Surrogate-model predictions

tetragonal V<sub>3</sub>B<sub>2</sub>(110) on a hexagonal AlB<sub>2</sub>(0001) substrate / ML-predicted r2SCAN+rVV10 / work of separation: 5.9 J/m²
P63/mmc Ti3Al(0001) on Pm-3m ThRh3(111) / ML-predicted r2SCAN+rVV10 / work of separation: 4.7 J/m²
Pm-3n Nb3Ge(100) on P-1 Nb2Se9(001) / ML-predicted r2SCAN+rVV10 (remark: this method failed a lab check: work of separation) / work of separation: 3.1 J/m²
hexagonal Ti<sub>5</sub>Si<sub>3</sub>(0001) on a CsCl-type SmRh(111) substrate / ML-predicted r2SCAN+rVV10 / work of separation: 3.7 J/m²
hexagonal TaSi<sub>2</sub>(10-11) on a tetragonal Ta<sub>5</sub>Ge<sub>3</sub>(110) substrate / ML-predicted r2SCAN+rVV10 / work of separation: 4.1 J/m²
Pm-3m TiRu(110) on P63/mmc Zr(0001) / ML-predicted r2SCAN+rVV10 / work of separation: 4.3 J/m²
cubic Cs<sub>2</sub>SnCl<sub>6</sub>(100) on an orthorhombic SrGd<sub>2</sub>O<sub>4</sub>(001) substrate / ML-predicted r2SCAN+rVV10 / work of separation: 0.3 J/m²
cubic ScPt<sub>3</sub>(100) on a fcc Pt(100) substrate / ML-predicted r2SCAN+rVV10 / work of separation: 5.6 J/m²